Surrogate-model predictions

wurtzite GaN, single Nb atom replacing Ga and one Be atom in an interstitial position on neighbouring sites by surrogate HSE06 -> fixed-charge binding energy for Nb_Ga(0) + Be_i(+2) + e⁻ → Nb_Ga–Be_i(+1) 0.81 eV